Estimates, from a fitted model

For each compound: ML-estimated shear modulus [gigapascals]; ML-estimated highest phonon frequency [cm^-1]; ML-estimated thermal conductivity [W/(m K)]; ML-estimated Debye temperature [K]
Ag0.6Na3.4P3 = 17.3 411 1.19 299
Rb3ScCd12As10 = 18.1 230 1.10 188
CdSc4CuO8 = 60 708 4.39 512
Al3Br2F15 = 20.4 731 2.26 324
F = 3.52 1108 2.33 157
AlVB = 139 727 33.5 794
ErS2 = 49.0 383 2.57 305
cubic Sn0.52Ge0.48 (Fd-3m, cubic) = 33.5 244 15.8 269
Pm0.25Zr0.75 = 31.4 176 11.9 241
LiHoGe2S6 = 21.2 464 1.34 277
Au0.75Al0.25 = 22.4 213 31.8 153
Ba0.42Pt4Sb9.43Sn2.57 = 35.2 190 4.03 210
cubic CsCl0.92Br0.08 (Fm-3m, cubic) = 7.3 117 0.78 146
ZrTaV = 32.8 265 14.7 206
VMoW = 100 316 97 385
SrLu2O4 = 73 634 2.58 388
ErRe0.04Mo0.96B4 = 182 850 12.6 710
InSiMo = 91 392 11.5 398
SrLaMgPO6 = 68 994 2.79 505
Mg0.26Ni1.74GeO4 = 79 787 6.1 576
Cs3Fe2H9 = 9.4 1663 1.36 196
MgSi = 39.5 371 17.6 515
NbMoS = 79 401 10.9 332
Sc2FeO4 = 62 671 5.7 555
Ho0.25Dy0.75 = 24.5 129 8.7 178
SeZn2 = 21.3 227 4.47 234
SrY2Al2O7 = 109 750 3.96 655
In2Pd = 29.2 159 95 224
TiGa2 = 70 278 27.4 434
BeSb = 53 447 14.8 361
Ga2Mn = 60 264 11.8 378
hexagonal Ti3Si0.16Ge0.84C2 (P63/mmc, hexagonal) = 133 679 34.4 730